formula & symmetry & case & theory & remark & result \\
\hline
Fm-3m Ag(110) on Immm RbO(011) & - & - & ML-r2SCAN+rVV10 with HSE06 band edges & this method failed a lab check & Schottky barrier Φ$_{n}$ 2.67 eV \\
Na$_{5}$Zn$_{14}$Sb$_{2}$As$_{9}$ & P$\bar{4}$3m & - & ML-r²SCAN & - & m$_{e}$* 0.099 m_0 \\
InCrMnCl$_{6}$ & P312 & - & ML-r2SCAN+U+rVV10 & - & effective mass (holes) 1.55 m_0 \\
Tm$_{2}$Ni$_{3}$Si$_{5}$ & Ibam & - & ML-r²SCAN & 4f levels left out & estimated bandgap energy 0.00 eV \\
Cu$_{2}$KO$_{2}$S & Cc & - & ML-r2SCAN+rVV10 & - & estimated bandgap energy 0.15 eV \\
Al2GeO5 & Pnnm & interstitial O & ML-r2SCAN with HSE06 band edges & further charges may be stable & trap level E$_{t}$ − E$_{v}$ (+/0) 1.43 eV \\
amorphous S$_{73}$Ag$_{27}$ & - & - & ML-r2SCAN+rVV10 & a learned potential made the glass & elastic modulus (E) 26.7 GPa \\
amorphous Si$_{0.58}$N$_{0.42}$ (density 2.512 g/cm³) & - & - & ML-r2SCAN+rVV10 & a learned potential made the glass & formation energy relative to the pure elements -0.65 eV atom⁻¹ \\
FrBaSiF$_{6}$ (10$\bar{1}$0) surface & P31c & - & ML-r²SCAN & - & E$_{surf}$ 0.20 J/m² \\
Ba$_{5}$Ga$_{3}$ & I4/mcm & - & ML-r²SCAN & - & B$_{0}$ 18.1 GPa \\
NaCd$_{2}$Zn$_{2}$P$_{3}$ & R$\bar{3}$m & $\mathrm{V_{P}}$ center & ML-r2SCAN+rVV10 with HSE06 band edges & further charges may be stable & trap level E$_{t}$ − E$_{v}$ (+/0) 0.69 eV \\
BaSn2Ag & Cmcm & (010) surface & ML-r²SCAN & - & vacuum work function 3.80 eV \\
NiAl$_{2}$O$_{4}$ & I4$_{1}$md & Ni vacancy migration, ion charge: 2, path: the easiest & ML-r2SCAN+U on a learned potential's paths & - & migration barrier 1.30 eV \\
amorphous SiO2/HfO2 with an oxide layer of 75% Pb and 25% Y & - & - & ML-r²SCAN & a learned potential made the glass; this method failed a lab check; the HfO2 is largely crystalline & V$_{t}$ shift -0.797 V \\
AlHfVO$_{6}$ & P2$_{1}$2$_{1}$2$_{1}$ & - & ML-r²SCAN & without LO-TO splitting & top zone-centre optical mode 881 1/cm \\
LiTaS$_{2}$ (11$\bar{2}$2) surface & P$\bar{3}$m1 & - & ML-r2SCAN+rVV10 & - & E$_{surf}$ 1.10 J/m² \\
hexagonal Zn(0001)/orthorhombic Sr$_{2}$PdO$_{3}$(101) stack & - & - & ML-r2SCAN+rVV10 with HSE06 band edges & this method failed a lab check & Schottky barrier Φ$_{n}$ 0.51 eV \\
SrWO$_{4}$ & I4$_{1}$/a & $\mathrm{O_{i}}$ center & ML-r2SCAN with HSE06 band edges & further charges may be stable & trap level E$_{t}$ − E$_{v}$ (+/0) 1.04 eV \\
Ba$_{2}$CaPd$_{3}$O$_{6}$ & I$\bar{4}$3m & - & ML-HSE & - & estimated bandgap energy 3.03 eV \\
SrB$_{2}$ (02$\bar{2}$1) surface & P$\bar{3}$m1 & - & ML-RPBE & - & hydrogen adsorption energy calculated with the RPBE functional -0.78 eV \\
Lu2Si2O7 & Pnma & (111) surface & ML-r²SCAN & - & E$_{surf}$ 1.43 J/m² \\
amorphous Mg61Si21Al18 oxide & - & - & ML-r²SCAN & a learned potential made the glass & estimated gap with tail states 3.89 eV \\
V$_{3}$W (40$\bar{4}$1) surface & R$\bar{3}$m & - & ML-GGA-PBEsol & - & vacuum work function 4.07 eV \\
Y$_{6}$SbO$_{12}$ & R$\bar{3}$ & - & ML-GGA-PBEsol & - & estimated bandgap energy 0.00 eV \\